All values below are estimates from a machine-learned model of what the named method would give, not calculations or measurements. Some random noise has been added.

For the bulk-to-interface transfer energy (dopant energy at the best interface site minus that in the semiconductor) of P on the Ge sublattice at the Er5Si3/Ge(001) interface (remark: an idealized interface), estimated DFT (r2SCAN) yields about -1.8 eV.
Note that the estimated DFT (r2SCAN) segregation energy (best interface site versus semiconductor bulk, negative values favour pile-up) for the Ta0.6Si0.4O2.3/Si(001) interface with substitutional Ga on the Si site (remark: an idealized interface; a learned potential made the glass) is about -0.2 eV.
Using estimated hybrid DFT (HSE06), we find that the binding energy (positive if they attract) (between neutral defects) for the Hf vacancy neighboring an interstitial F atom in hafnium(IV) silicate (I41/amd) is 3.61 eV.
What does estimated DFT (r2SCAN) give for the segregation energy (energy change on moving the dopant from inside the semiconductor to its most stable interface site) of the Ag3Sb/Si(111) heterointerface hosting P at a site normally held by Si (remark: an idealized interface)? -0.79 eV.
Applied to Sn substituting for Si at the junction of YRh and Si(111) (remark: an idealized interface), estimated DFT (r2SCAN) gives the best-site segregation energy as -0.8 eV.
In this work, the cumulative binding energy for a single MgGa2V defect in diamond-cubic Ge (Fd-3m) (remark: all defects neutral) at the estimated hybrid DFT (HSE06) level is 2.5 eV.
The interfacial work of separation that estimated DFT (r2SCAN) assigns to an interface holding Cl at 1/3 monolayer coverage between Ti(0001) and Sr-terminated SrHfO3(010) (remark: not checked against measurements) is 0.6 J/m².
For the work of separation (relaxed, with the impurity staying on whichever surface gives the lower energy) of Os(0001) on CaF2(111) with Si at 7.9 atoms per nm² between them (remark: not checked against measurements), estimated DFT (r2SCAN) yields 0.5 J/m².
In estimated hybrid DFT (HSE06), the defect-defect binding energy associated with the nearest-neighbour configuration of the Se vacancy and Cu occupying one W site in single-layer WSe2 (remark: all defects neutral) is about 1.58 eV.
Evaluating the pair binding energy (positive if bound) for neutral pair from neutral constituents for Be on Si's site next to Ru on Si's site in diamond cubic Si (Fd-3m) with estimated hybrid DFT (HSE06) gives about 1.09 eV.
